Surrogate-model predictions

Crystal; Theory; Remark; Work of separation [J/m²]
film of CoSi2(110) on SrO(100); surrogate r2SCAN+rVV10; this method failed a lab check: work of separation; 0.77
P63/mmc AuSn(10-11) on Fm-3m SrS(100); surrogate r2SCAN+rVV10; this method failed a lab check: work of separation; 0.78
Fm-3m Cu(100) on Pm-3m Ti3AlN(110); surrogate r2SCAN+rVV10; -; 3.7
film of GeS(100) on CuAlTe2(001); surrogate r2SCAN+rVV10; -; 0.28
Zn(0001)/BeAl2O4(100) (olivine structure) stack; surrogate r2SCAN+rVV10; this method failed a lab check: a work of adhesion's change between two substrates; 1.09
film of MnPt(001) on CoB(210); surrogate r2SCAN+rVV10; -; 4.14
film of PrH2(110) on LaRh2(110); surrogate r2SCAN+rVV10; -; 2.44
C2/m NbTe2(20-1) on P-3m1 SnSe2(0001); surrogate r2SCAN+rVV10; this method failed a lab check: work of separation; 0.33
Pm-3m VRh3(110) on Pnnm FeAs2(010); surrogate r2SCAN+rVV10; this method failed a lab check: work of separation; 3.66
film of SrSnO3(010) on BaWO4(001); surrogate r2SCAN+rVV10; -; 1.34
film of KNdTe2(10-14) on SrHBr(001); surrogate r2SCAN+rVV10; -; 0.28
Pm-3m TbHg(111) on R-3c Ga2O3(0001); surrogate r2SCAN+rVV10; this method failed a lab check: work of separation; 3.36
P42/mnm TiO2(100) on P-3m1 CaMg2N2(0001); surrogate r2SCAN+rVV10; -; 1.05
I4/mmm In(001) on I41/a SrZnF4(001); surrogate r2SCAN+rVV10; this method failed a lab check: work of separation; 0.3
film of Mg2NF(001) on ZnGa2O4(100); surrogate r2SCAN+rVV10; -; 1.8
film of CdAs2O6(10-10) on cubic C(100); surrogate r2SCAN+rVV10; -; 2.95
film of Ta(111) on InPS4(100); surrogate r2SCAN+rVV10; this method failed a lab check: work of separation; 3.26
film of Tm(0001) on Cr2AlC(0001); surrogate r2SCAN+rVV10; -; 3.85
film of TaP(101) on Pt2Si3(0001); surrogate r2SCAN+rVV10; -; 2.7
film of Ge(111) on SrWO4(112); surrogate r2SCAN+rVV10; -; 0.79
film of PtSi(101) on Ca(111); surrogate r2SCAN+rVV10; -; 2.72
film of LaZn5(0001) on MnPt(110); surrogate r2SCAN+rVV10; -; 3.19
C2/m TaAs2(20-1) on P42/mnm IrO2(100); surrogate r2SCAN+rVV10; -; 2.5
film of Na(110) on LaYO3(100); surrogate r2SCAN+rVV10; this method failed a lab check: work of separation; 0.65